Nb2Ga8Ru9Rh (P4mm)
functional: ML-DFT-r2SCAN
R(650 nm): 49.0 %

In₃Se₈TiY₃ (R-3m)
functional: ML-r2SCAN+rVV10
R(650 nm): 27.0 %

GaN₂Ti₃ (P6₃/mmc)
functional: ML-DFT-r2SCAN
R(650 nm): 62.0 %

Ca₄In₃Ir₂ (P2/m)
functional: ML-DFT-r2SCAN
R(650 nm): 58.2 %

Cu₇Sr₂Zn₁₂ (P-3)
functional: ML-DFT-r2SCAN
R(650 nm): 79.1 %

La2GaCaP2O2 (I4/mmm)
functional: ML-DFT-r2SCAN
R(650 nm): 22.1 %

CoRh₅Zn₆ (Immm)
functional: ML-DFT-r2SCAN
R(650 nm): 55.1 %

GaHf₄Li₂ (Cmcm)
functional: ML-DFT-r2SCAN
R(650 nm): 53.5 %